formula  space group  theory  remark  normalized volume derivative of the magnetic moment, (V/M)(dM/dV)
Zr2CoRhCu2In2  P-4m2  ML-r2SCAN  -  1.05
cubic CuHfPtZn  F-43m, #216  ML-r2SCAN  -  1.44
monoclinic BaMn₃O₁₄P₄  P2₁/c, #14  ML-r2SCAN+U  -  0.03
monoclinic CrKO₈W₂  P2/c, #13  ML-r2SCAN+U  -  0.10
NiMo2Si2C  P4/mmm  ML-r2SCAN  -  4.77
Y4In6CuPd  Pmm2  ML-r2SCAN  -  -0.05
monoclinic FeO₆PSr₂  P2₁/c, #14  ML-r2SCAN+U  -  0.07
tetragonal Ca₂FeMg₃Si₄  P-4m2, #115  ML-r2SCAN  -  0.70
Mn4Fe3Ta  Immm  ML-r2SCAN  -  1.04
hexagonal GdHf₂Rh₃  P6/mmm, #191  ML-r2SCAN  -  0.12
PbCuF4  C2/c  ML-r2SCAN  -  0.03
cubic Al₃Co₂HfLi₂Mg₄  F-43m, #216  ML-r2SCAN  -  4.69
orthorhombic Fe₂NiO₆Si  Cmcm, #63  ML-r2SCAN+U  -  0.09
triclinic La₇Ni₂O₆SrTi  P1, #1  ML-r2SCAN  -  1.99
CaAsIrO6  P-31c  ML-r2SCAN  -  0.15
monoclinic CaIrSnZn  C2/m, #12  ML-r2SCAN  -  1.19
Ni3Al9Ge  P63/mmc  ML-r2SCAN  -  3.51
monoclinic CoGa₂Ti₂  C2/m, #12  ML-r2SCAN  -  5.26
hexagonal Co₂Fe₃Gd  P6/mmm, #191  ML-r2SCAN  -  0.51
cubic Cr₄CuPtSe₈  F-43m, #216  ML-r2SCAN  -  0.65
Au7Cu  Fm-3m  ML-r2SCAN  -  1.63
CaCu3V4O12  R-3  ML-r2SCAN+U  -  0.90
orthorhombic Ga₃VZn₄  Pmmm, #47  ML-r2SCAN  -  2.63
Eu2IrO4  I41/acd  ML-r2SCAN  -  0.07
tetragonal NiPt₆Sc  P4/mmm, #123  ML-r2SCAN  -  1.32
trigonal Eu₂NiO₇W₂  P-3m1, #164  ML-r2SCAN+U  -  0.08
Na2Mn(BO3)2  P-1  ML-r2SCAN+U  -  0.26
cubic GeNiSr  P2₁3, #198  ML-r2SCAN  -  1.94
Gd3MnSbS7  P63  ML-r2SCAN  -  0.00
monoclinic MnO₄Te  P2/c, #13  ML-r2SCAN+U  -  0.06
tetragonal CuGeNd  P4/nmm, #129  ML-r2SCAN  4f moments left out  -0.13